Estimates, from a fitted model

# ML-estimated bulk modulus [GPa]; ML-estimated Hill shear modulus [GPa]; ML-estimated Vickers hardness [HV]; ML-estimated coefficient of thermal expansion [10⁻⁶ K⁻¹]
Au$_2$BiHf is 121, 31.3, 210, 13
FeCaGe$_2$O$_6$ is 108, 49.3, 651, 10
TmAsFeO$_{0.98}$F$_{0.02}$ is 103, 50, 546, 14
SmHO2 [R-3m] is 98, 42.5, 520, 11
Bi$_2$CrO$_6$ is 55, 29.9, 320, 11
V4S10 is 40.8, 24.9, 330, 15
CsC$_3$Cl$_{10}$ is 8.2, 4.25, 72, 38
ordered CaZr$_{0.5}$Ti$_{0.5}$N$_2$ is 125, 68, 1000, 11
SrSb$_2$O$_4$ is 30.8, 18.3, 290, 14
VOS is 71, 39.2, 524, 12
Br$_5$Ni$_2$Rb is 16.7, 8.3, 110, 29
Sn$_5$PdAu is 77, 21.6, 240, 16
NdLiK$_2$S$_3$O$_{12}$ is 39.6, 21.0, 250, 24
MgP2 is 51, 24.9, 511, 4.2
FeGaC$_5$O$_5$F$_3$ is 19.1, 11.4, 370, 15
Re6Ti is 335, 141, 1000, 6.3
GaNb$_4$ is 185, 55, 707, 8
SnTlS$_3$ is 24.5, 15.7, 90, 15
In$_4$Ba$_3$Te$_9$ is 25.0, 13.9, 150, 14
CrGaO3 is 220, 109, 1700, 7.7
La$_2$N$_3$ is 104, 48.8, 784, 12
Cr$_{0.1}$Sb$_{1.9}$Se$_3$ is 31.0, 14.3, 90, 18
TlAsO$_4$ [Cmcm] is 69, 29.5, 420, 9
IrOBr is 42.7, 26.5, 512, 13